1. interface of NaNbO3 with AgTaO3 grown on KTa0.5Sb0.5O3(001): an ML model of a dielectric-dependent hybrid + spin-orbit coupling (remark: this method failed a lab check) conduction band step from the first layer to the second layer 0.52 eV
2. interface of β-Al0.75In0.25GaO3 with β-Al0.75In0.5Ga0.75O3 grown on β-Al1.25In0.5Ga0.25O3(001): an ML model of a dielectric-dependent hybrid + spin-orbit coupling (remark: this method failed a lab check) conduction band step from the first layer to the second layer -0.36 eV
3. interface of La0.5Bi0.5InO3 with LaGa0.5In0.5O3 grown on KNb0.75Sb0.25O3(001): an ML model of a dielectric-dependent hybrid + spin-orbit coupling (remark: this method failed a lab check) conduction band step from the first layer to the second layer 0.45 eV
4. interface of La0.5Bi0.5Al0.25Sc0.75O3 with PbSn0.5Ti0.5O3 grown on PrScO3(001): an ML model of a dielectric-dependent hybrid + spin-orbit coupling (remark: this method failed a lab check) conduction band step from the first layer to the second layer -0.48 eV